Estimates, from a fitted model

Columns: ML-estimated modulus of compression [GPa]; ML-estimated Debye temperature Θ_D [K]; ML-estimated volume per atom [Å³ per atom]
CaMg(GeO$_{3}$)$_{2}$: 107, 520, 11.73
Ho$_{1.8}$Er$_{0.2}$O$_{3}$: 151, 390, 14.77
BaP: 37.3, 220, 33.2
Pd$_{3.2}$Ag$_{0.8}$S: 135, 210, 15.38
Ca$_{3}$MgV$_{2}$O$_{9}$: 95, 530, 12.79
SrFeIn$_{2}$: 51, 210, 24.8
Nb$_{6}$Pt: 214, 320, 17.52
Y6NiBi2: 58, 210, 27.4